Estimates for ideal, clean interfaces

Formula & Method & Remark & Work of separation [J m⁻²] \\
\hline
Mg(0001)/rutile-type MgF$_2$(100) stack & ML-r²SCAN+rVV10 & this method failed a lab check: a work of adhesion's change between two substrates & 0.3 \\
fcc Cu(100)/monoclinic Sc$_2$Si$_2$O$_7$(110) & ML-r²SCAN+rVV10 & this method failed a lab check: work of separation & 0.78 \\
hexagonal Hf(0001)/cubic PbS(100) & ML-r²SCAN+rVV10 & this method failed a lab check: work of separation & 3.02 \\
Pmmn Cu3Sn(100) on P-3m1 MgI2(0001) & ML-r²SCAN+rVV10 & this method failed a lab check: work of separation & 0.23 \\
hexagonal TiSe(10$\bar{1}$0)/cubic ZrRu(110) & ML-r²SCAN+rVV10 & - & 2.34 \\
trigonal Ni$_2$In$_3$(0001)/rhombohedral YOF(01$\bar{1}$2) & ML-r²SCAN+rVV10 & this method failed a lab check: work of separation & 0.64 \\
Pd(111) on ZnAl2O4(001) (spinel structure) & ML-r²SCAN+rVV10 & this method failed a lab check: a work of adhesion's change between two substrates & 1.14 \\
CrB-type TaB(010)/tetragonal Mo$_2$B(101) & ML-r²SCAN+rVV10 & - & 5.76 \\
P4/mmm CoPt(101) on Cmcm BaZnOS(011) & ML-r²SCAN+rVV10 & this method failed a lab check: work of separation & 1.27 \\
cubic Mo$_3$Ga(111)/SiO$_2$(110) (I$\bar{4}$2d) & ML-r²SCAN+rVV10 & this method failed a lab check: work of separation & 2.43 \\
Fm-3m TiC(100) on Fd-3m La2Sn2O7(100) & ML-r²SCAN+rVV10 & this method failed a lab check: work of separation & 0.84 \\
cubic PbS(110)/cubic MgAl$_2$O$_4$(100) & ML-r²SCAN+rVV10 & - & 1.03 \\
cubic FeCo(110)/bcc Li(110) & ML-r²SCAN+rVV10 & - & 2.14 \\
hexagonal ZrNi$_3$(10$\bar{1}$0)/cubic LaH$_2$(110) & ML-r²SCAN+rVV10 & - & 2.1 \\
cubic ScAs(100)/tetragonal ZrO$_2$(001) & ML-r²SCAN+rVV10 & this method failed a lab check: work of separation & 1.2 \\
hexagonal NbB$_2$(0001)/cubic TaN(100) & ML-r²SCAN+rVV10 & - & 3.64 \\
monoclinic Nb$_2$Se(100)/tetragonal TiGa$_3$(001) & ML-r²SCAN+rVV10 & - & 2.26 \\
cubic Ca(100)/orthorhombic TiGe$_2$(111) & ML-r²SCAN+rVV10 & - & 2.18 \\
tetragonal CuGaSe$_2$(101)/monoclinic ZnWO$_4$(010) & ML-r²SCAN+rVV10 & - & 0.42 \\
hexagonal LiPd(10$\bar{1}$1)/cubic KBr(100) & ML-r²SCAN+rVV10 & this method failed a lab check: work of separation & 0.56 \\
cubic LaCd(111)/cubic LaPb$_3$(110) & ML-r²SCAN+rVV10 & - & 2 \\
hexagonal NbSi$_2$(0001)/monoclinic HgCdO$_2$(100) & ML-r²SCAN+rVV10 & this method failed a lab check: work of separation & 2.06 \\
Ce(111)/anti-CdI2-type Nb$_2$C(01$\bar{1}$2) stack & ML-r²SCAN+rVV10 & this method has passed no lab check, and failed one on pairs that react & 2.92 \\
rhombohedral LiPb(01$\bar{1}$2)/L12 HfIr$_3$(100) & ML-r²SCAN+rVV10 & - & 3.13 \\